* cubic Ga3InP4 in P-43m, P-on-Ga antisite defect (P(Ga)), Δμ at the growth limit of lowest defect ΔHf: ML-r²SCAN with HSE06 band edges (remark: further charges may be stable) defect formation energy of the -1 charge state for EF at the valence band edge 3.90 eV
* TiBrFe4Al2 in R3m: ML-r2SCAN maximum local moment m_max 2.55 μB